Output of a DFT surrogate for real and hypothetical materials (not simulated directly):

When HfFeNi(001) surface in Imma is calculated with ML-r2SCAN meta-GGA, the work function is 4.09 eV.

We ran ML-r2SCAN meta-GGA on Sc6CO2N2(010) surface in C2/m and found that its work function is 2.56 eV.

We ran ML-r2SCAN meta-GGA on LaFe2Al(001) surface in Pmma and found that its work function is 3.13 eV.

When the (101) surface of V2Be in I4/mcm is calculated with ML-r2SCAN meta-GGA, the work function is 3.99 eV.